Within ML-r2SCAN+rVV10 with HSE06 band edges, a hexagonal AlN (11-20)/rhombohedral TeO₃ (01-12) heterostructure is found to have an E_v(AlN) - E_v(TeO₃) of 1.39 eV.
a tetragonal ThSiO₄ (110)/tetragonal Ca₄P₂O (001) heterostructure was studied in ML-r2SCAN+rVV10 with HSE06 band edges, where its E_v(ThSiO₄) - E_v(Ca₄P₂O) equals -4.28 eV.
Within ML-r2SCAN+rVV10 with HSE06 band edges, Pm-3m CsBr(110) on P21/c La2SiO5(010) is found to have an E_v(CsBr) - E_v(La₂SiO₅) of 0.18 eV.
Within ML-r2SCAN+rVV10 with HSE06 band edges, a monoclinic SrGeO₃ (10-1)/orthorhombic GeS (001) heterostructure is found to have an E_v(SrGeO₃) - E_v(GeS) of -3.35 eV.
Within ML-r2SCAN+rVV10 with HSE06 band edges, Pm-3m CsAu(110) on F-43m LiAlGe(110) is found to have an E_v(CsAu) - E_v(LiAlGe) of -1.16 eV.
Within ML-r2SCAN+rVV10 with HSE06 band edges, Fm-3m CdF2(110) on P-3m1 HfS2(0001) is found to have an E_v(CdF₂) - E_v(HfS₂) of -1.68 eV.
Within ML-r2SCAN+rVV10 with HSE06 band edges, a tetragonal PbClF (001)/cubic KZnF₃ (100) heterostructure is found to have an E_v(PbClF) - E_v(KZnF₃) of -0.63 eV.
Within ML-r2SCAN+rVV10 with HSE06 band edges, Cc Cu2SnS3(010) on P3221 SiO2(10-10) is found to have an E_v(Cu₂SnS₃) - E_v(SiO₂) of 3.72 eV.
P63mc AlN(10-10) on P-3m1 BaMg2As2(0001) was studied in ML-r2SCAN+rVV10 with HSE06 band edges, where its E_v(AlN) - E_v(BaMg₂As₂) equals -1.94 eV.
Within ML-r2SCAN+rVV10 with HSE06 band edges, I4/mmm Ba2ZrO4(001) on Fm-3m CaSe(100) is found to have an E_v(Ba₂ZrO₄) - E_v(CaSe) of -1.80 eV.
a rhombohedral RbTbSe₂ (10-11)/orthorhombic Sb₂Se₃ (101) heterostructure was studied in ML-r2SCAN+rVV10 with HSE06 band edges (remark: 4f levels left out), where its E_v(RbTbSe₂) - E_v(Sb₂Se₃) equals -0.04 eV.
a rhombohedral Sr₃P₂O₈ (0001)/tetragonal ZnGa₂Se₄ (001) heterostructure, coincidence cell 2 was studied in ML-r2SCAN+rVV10 with HSE06 band edges, where its E_v(Sr₃P₂O₈) - E_v(ZnGa₂Se₄) equals -2.42 eV.
a tetragonal AuBr (001)/cubic CdS (110) heterostructure was studied in ML-r2SCAN+rVV10 with HSE06 band edges, where its E_v(AuBr) - E_v(CdS) equals 0.71 eV.
F-43m TiCoSb(110) on P4/nmm AgLaOS(001) was studied in ML-r2SCAN+rVV10 with HSE06 band edges, where its E_v(TiCoSb) - E_v(AgLaOS) equals 0.69 eV.
Within ML-r2SCAN+rVV10 with HSE06 band edges, a rhombohedral KHoS₂ (0001)/cubic TmN (100) heterostructure (remark: 4f levels left out) is found to have an E_v(KHoS₂) - E_v(TmN) of 0.72 eV.
a cubic SiGe (110)/cubic Ge (110) heterostructure, coincidence cell 2 was studied in ML-r2SCAN+rVV10 with HSE06 band edges, where its E_v(SiGe) - E_v(Ge) equals -0.29 eV.